RaNa3Sr2Bi3 in P-62m, hexagonal | ML-r2SCAN+rVV10 and r2SCAN | mean longitudinal polar phonon 13.5 meV
BaLaNaO3 in P21/m | ML-DFT (r2SCAN) | mean longitudinal polar phonon 51.7 meV
GaAl3N4 in Cm | ML-DFT (r2SCAN) | mean longitudinal polar phonon 106.9 meV
B2O2S in C2/c | ML-r2SCAN+rVV10 and r2SCAN | mean longitudinal polar phonon 103.6 meV
Ra4SbAsO in I4mm | ML-r2SCAN+rVV10 and r2SCAN | mean longitudinal polar phonon 18.5 meV
AgCON in Pmc2_1, orthorhombic | ML-DFT (r2SCAN) | mean longitudinal polar phonon 21.2 meV
Ba2GePb2S2O4 in Cc, monoclinic | ML-r2SCAN+rVV10 and r2SCAN | mean longitudinal polar phonon 31.2 meV
Gd4NSe3Br3 in P63mc | ML-DFT (r2SCAN) | mean longitudinal polar phonon 27.2 meV
CaThSiGeO7 in P312, trigonal | ML-DFT (r2SCAN) | mean longitudinal polar phonon 61.9 meV
LiBe2BS4 in I-4, tetragonal | ML-DFT (r2SCAN) | mean longitudinal polar phonon 77.3 meV
Ba3GeB2Pb2O9 in P-1 | ML-DFT (r2SCAN) | mean longitudinal polar phonon 39.1 meV
KGeCl3 in R3m | ML-r2SCAN+rVV10 and r2SCAN | mean longitudinal polar phonon 26.9 meV
HgGa2O4 in Fd-3m | ML-DFT (r2SCAN) | mean longitudinal polar phonon 58.0 meV
CaSn(BO3)2 in R-3, rhombohedral | ML-DFT (r2SCAN) | mean longitudinal polar phonon 67.3 meV
TlBrO4 in Pnma, orthorhombic | ML-DFT (r2SCAN) | mean longitudinal polar phonon 18.2 meV
TaAlInGeO5F in Pmc2_1, orthorhombic | ML-DFT (r2SCAN) | mean longitudinal polar phonon 50.5 meV
SnPRhSe2 in Pnma, orthorhombic | ML-r2SCAN+rVV10 and r2SCAN | mean longitudinal polar phonon 20.7 meV
Ag2CdGeS4 in Pmn21 | ML-DFT (r2SCAN) | mean longitudinal polar phonon 29.8 meV
La2Sr2TiO7 in P-42_1m, tetragonal | ML-DFT (r2SCAN) | mean longitudinal polar phonon 59.8 meV
Ba7Hf(BO3)6 in R-3, rhombohedral | ML-DFT (r2SCAN) | mean longitudinal polar phonon 46.7 meV
BaCaLaSbO6 in Pc, monoclinic | ML-DFT (r2SCAN) | mean longitudinal polar phonon 57.2 meV
CsBiS2 in R-3m, rhombohedral | ML-r2SCAN+rVV10 and r2SCAN | mean longitudinal polar phonon 25.8 meV
Mg3CdS4 in Pmn2_1, orthorhombic | ML-DFT (r2SCAN) | mean longitudinal polar phonon 46.0 meV
Sr2PtO4 in Pbam, orthorhombic | ML-DFT (r2SCAN) | mean longitudinal polar phonon 49.2 meV